Approximate values: calculated results with some random noise added.

For reference, the approximate HSE pair binding energy (neutral pair from neutral constituents, positive means attraction) for F on O's site next to F on O's site in Si2N2O (Cmc21) (remark: the host may rearrange around F_O(0)) is 1.7 eV.
For B on N's site next to Be on B's site in h-BN (P63/mmc), the pair binding energy (neutral pair from neutral constituents, positive means attraction) expected from approximate HSE is 2.60 eV.
With approximate HSE, the pair binding energy (neutral pair from neutral constituents, positive means attraction) for the Sb_{Ge}–Si_{Ge} pair in Ge-I is about -0.1 eV.
With exchange and correlation described by approximate HSE, the pair binding energy (neutral pair from neutral constituents, positive means attraction) for Ga on Al's site next to Y on Al's site in alpha-Al2O3 (R-3c) is about -0.04 eV.
For the Ge_{In}–Ti_{In} pair in bixbyite In₂O₃, the pair binding energy (neutral pair from neutral constituents, positive means attraction) at the approximate HSE level of theory is -0.70 eV.
The predicted pair binding energy (neutral pair from neutral constituents, positive means attraction) for the Cl_{O}–Zn_{Al} pair in corundum (Al₂O₃), using approximate HSE, is 8.85 eV.
Evaluating the pair binding energy (neutral pair from neutral constituents, positive means attraction) for the O_{P}–S_{P} pair in zinc-blende GaP (F4̄3m) (remark: the host may rearrange around O_P–S_P(0)) with approximate HSE gives 1.88 eV.
For a system consisting of Ti on Mo's site next to a vacancy of S in 2H-MoS2 (P63/mmc), the approximate HSE pair binding energy (neutral pair from neutral constituents, positive means attraction) is 0.34 eV.
When the F_{O}–V_{Ti} pair in tetragonal SrTiO₃ (remark: sensitive to the host's soft mode; the perfect host can distort, which the reference lacks; the host may rearrange around F_O–v_Ti(0); F_O–v_Ti can rearrange into a lower defect; the host may rearrange around v_Ti(0); v_Ti can rearrange into a lower defect) is treated with approximate HSE, the pair binding energy (neutral pair from neutral constituents, positive means attraction) is 2.8 eV.
In this work, the pair binding energy (neutral pair from neutral constituents, positive means attraction) for the Cl_{S}–V_{S} pair in 2H-WS₂ (P6₃/mmc) at the approximate HSE level is 1.39 eV.
As for the N_{Si}–Niᵢ pair in diamond cubic Si (Fd3̄m) (remark: the host may rearrange around N_Si–Ni_i(0)), the pair binding energy (neutral pair from neutral constituents, positive means attraction) with approximate HSE comes out at 0.2 eV.
In the approximate HSE description of the Al_{Zn}–Hᵢ pair in InGaZnO₄ (P2/m, ordered arrangement of the alloy atoms), the pair binding energy (neutral pair from neutral constituents, positive means attraction) is about -1.00 eV.
[approximate HSE] The pair binding energy (neutral pair from neutral constituents, positive means attraction) for the F_{O}–N_{O} pair in alpha-Al₂O₃ (R3̄c) is 5.6 eV.
As for the F_{N}–O_{N} pair in wurtzite GaN, the pair binding energy (neutral pair from neutral constituents, positive means attraction) with approximate HSE comes out at about 0.08 eV.
In this work, the pair binding energy (neutral pair from neutral constituents, positive means attraction) for the F_{O}–F_{O} pair in antiferrodistortive SrTiO₃ (remark: sensitive to the host's soft mode; the perfect host can distort, which the reference lacks) at the approximate HSE level is about -0.3 eV.
